Learned estimates of DFT results for possibly hypothetical materials (not calculations)

Calculations on glassy Y30.1Hf9O56.7N4.3 with ML-r2SCAN+rVV10 (remark: a learned potential made the glass) yield a formation energy of -3.65 eV/atom.
With ML-r2SCAN+U, we obtain for Ni3Mo7O20 (Cmmm) a predicted band gap of 0.70 eV.
Calculations on the (01-12) surface of Sr2Pt (R-3m) with ML-PBEsol yield a surface energy of 0.44 J/m2.
Calculations on V11YSi (P4/nmm) with ML-PBEsol yield a predicted band gap of 0.00 eV.
Calculations on the junction between Ga0.75In0.25As and GaAs0.75P0.125Sb0.125, strained to GaAs0.6P0.4 (001) with ML-HSE06+SOC (remark: this method failed a lab check) yield an electron barrier from the first layer into the second of 0.31 eV.
With ML-r2SCAN with HSE06's shift, we obtain for glassy Al-In-Hf-O (cation ratio Al:In:Hf = 61:27:12) (remark: a learned potential made the glass; this method failed a lab check) a predicted Tauc gap of 4.06 eV.
With ML-HSE06, we obtain for ScSrSbO6 (P312) a predicted band gap of 3.45 eV.
Calculations on Al5Sr15Sb6P5N4 (P4/nmm) with ML-r2SCAN+rVV10 yield an energy of formation of -1.23 eV/atom.
With ML-r2SCAN+rVV10 with HSE06 band edges, we obtain for monolayer SnS2 on RuAl(110) (remark: this method failed a lab check) an electron barrier of 0.77 eV.
Calculations on a (110)-oriented Au3Ge5P6 surface (I-43m) with ML-r2SCAN+rVV10 yield an ionization energy of 5.20 eV.
With ML-r2SCAN+U+rVV10, we obtain for LaPO3 (Pnma) a predicted band gap of 3.44 eV.
With ML-PBEsol+SOC, we obtain for Li3LaPd2 (P4/mmm) a phonon-limited resistivity at 300 K of 25.1 μΩ cm.
With ML-r2SCAN+rVV10, we obtain for N2TeS2 (C2/m) a hole mass of 0.96 m_e.
Calculations on PdCo2 (I4_1/amd) with ML-r2SCAN yield an energy of formation of 0.06 eV/atom.
With ML-r2SCAN, we obtain for Ca4La3Al3Ge3Au6 (P3m1) a shear modulus of 32.4 GPa.
Calculations on a neutral Pd vacancy in MgPd7Cu4 (P-1) (Pd-rich) with ML-r2SCAN yield a defect formation energy of 1.12 eV.
With ML-r2SCAN+U, we obtain for Mo4Ba7O19 (C2/m) (300 K) an isotopically pure lattice thermal conductivity of 0.95 W/(m K).
Calculations on Sb/Te site exchange in Ir2SbTe2 (P6_3/mmc) (charge: 0) with ML-r2SCAN+rVV10 yield an energy to exchange two nearby atoms of 0.40 eV.
With ML-r2SCAN, we obtain for Zn5Ga5Co3Cu2Ru5 (P2/m) a shear modulus of 78 GPa.
With ML-r2SCANh, we obtain for Ge3Zn3PoO14P2 (P321) an electronic permittivity of 3.21.
With ML-r2SCAN+rVV10, we obtain for amorphous Si36La30Al18Te16 oxide (remark: a learned potential made the glass) a density of 4.42 g/cm³.
Calculations on P-3m1 CaI2(0001) deposited on R-3m BaGeF6(11-20) with ML-r2SCAN+rVV10 with HSE06 band edges yield a valence offset (film less substrate) of 3.73 eV.
Calculations on La3In on ZnO(000-1) with ML-r2SCAN yield an interface energy of -6.32 J/m².
With ML-r2SCAN+rVV10, we obtain for glassy Zr28.5Ti6.7O53.8N11 (remark: a learned potential made the glass) a Young's modulus of 146 GPa.
Calculations on RhZnF5 (P4/n) (300 K) with ML-r2SCAN yield an isotopically pure lattice thermal conductivity of 4.3 W/(m K).
Calculations on AgRu2Ba6 (P-31m) with ML-r2SCAN yield a phonon-limited resistivity at 300 K of 80 μΩ cm.
With ML-r2SCAN, we obtain for IrRuVCa (I-4m2) a plasma frequency of 3.25 eV.
With ML-r2SCAN+rVV10, we obtain for SnRh4Sb3 (Pm) an energy of formation of -0.55 eV/atom.
With ML-r2SCAN+U, we obtain for FeOHCl (P2_1/c) a shear modulus of 17.6 GPa.
With ML-r2SCAN, we obtain for glassy Al30.62Sc8.75Si3.5Hf0.87O33.19N23.07 (remark: a learned potential made the glass) a static dielectric constant of 11.8.
With ML-HSE06, we obtain for C14H8Cu2N6O (C2/c) a predicted band gap of 1.73 eV.
With ML-r2SCAN, we obtain for the a-SiO2/a-HfO2 heterostructure with a ternary oxide interlayer of 75 cation% Pb and 25 cation% Eu (remark: a learned potential made the glass; this method failed a lab check; the HfO2 is largely crystalline) a threshold shift of -0.800 V.